Values estimated by a neural network for materials that may not exist.

[ML-r2SCAN+rVV10] orthorhombic PbCl2(101) grown on rhombohedral Bi2Se3(0001) (remark: this method failed a lab check): work of separation W_sep = 0.24 J m-2
[ML-r2SCAN+rVV10] YSb3S6 (P21/m), Sb and Y on each other's sites, charge: 0: energy required to interchange two atoms on nearby lattice sites = 0.43 eV
[ML-DFT-r2SCAN] ZnO(0001) with a Zr2Ag overlayer: γ_int = -4.77 J m-2
[ML-r2SCAN+U] La2AgO4 (P2_1/c): predicted E_gap = 1.16 eV
[ML-DFT-r2SCAN] Rb2MgH4 (I4/mmm): heat of formation = -0.33 eV/atom
[ML-r2SCAN+rVV10] hexagonal Sc2O2S(0001) grown on tetragonal CuInS2(101) (remark: this method failed a lab check): work of separation W_sep = 0.46 J m-2
[ML-DFT-HSE06] Ba2VN3 (Cmce), carbon-on-nitrogen substitution (C_N) (remark: further charges may be stable): (0/-1) acceptor level above the valence band = 0.99 eV
[ML-RPBE] Rh4PdGeAs2 (011) surface (Pm): CO adsorption energy (RPBE) = -1.50 eV
[ML-DFT-r2SCAN] PdSn2 (Pnnm): bare plasma frequency ωpl = 5.20 eV
[ML-HSE06 + SOC] interface of AlxGa1−xSb (x = 0.3125) with In0.625Al0.1875Ga0.1875As0.75Sb0.25, pseudomorphic on InP(001) (remark: this method failed a lab check): VBO (first layer relative to the second layer) = 0.47 eV
[ML-DFT-r2SCAN] amorphous SiO2–Al2O3–MgO (67.4 mol% SiO2, 12.4 mol% Al2O3, 20.2 mol% MgO) (remark: a learned potential made the glass): predicted band gap (tail states included) = 4.49 eV
[ML-DFT-HSE06] K5Ba2CuAt2I6 (P1): predicted E_gap = 3.27 eV
[ML-DFT-r2SCAN] CsC6O3NH4 (P21/c): hole effective mass mh* = 10.0 m0
[an ML model of a dielectric-dependent hybrid + SOC] interface of β-(AlxGa1−x)2O3 (x = 0.375) with β-Al0.5In0.25Ga1.25O3, pseudomorphic on β-In0.5Ga1.5O3(010) (remark: this method failed a lab check): CBO (second layer relative to the first layer) = -0.43 eV
[ML-DFT-r2SCAN] CaSi4N6 (Cmce): average electron effective mass = 0.83 m0
[ML-DFT-r2SCAN] TmCo3Mn2 (P6/mmm): compression modulus = 124 GPa
[ML-DFT-r2SCAN] BiIn5(BO3)6 (P-3), neutral missing oxygen atom (VO), O-rich growth conditions: formation energy E_f = 5.40 eV
[ML-DD-RSH-CAM] YTaO4 (C2/c), Mn on Ta's site (remark: further charges may be stable): (+1/0) donor level above the valence band = 0.73 eV
[ML-r2SCAN+U+rVV10] LaCuAsO4 (Cc): compression modulus = 80 GPa
[ML-DFT-r2SCAN] Ba2MgIn6 (P-3m1): compression modulus = 37.1 GPa
[ML-DFT-r2SCAN] LaY2Lu3Se6S3 (P63mc), temperature: 300: κL (avg., isotopically pure, 300 K, r2SCAN-BTE) = 1.78 W m⁻¹ K⁻¹
[ML-DFT-r2SCAN] KSr4(AlO3)3 (Ama2): G-modulus = 53 GPa
[ML-DFT-r2SCAN] ScMnAl4 (F-43m): predicted E_gap = 0.00 eV
[ML-r2SCAN+rVV10 with HSE06 band edges] F-43m AlP(110) on Fm-3m KF(100): VBO (film relative to the substrate) = 4.40 eV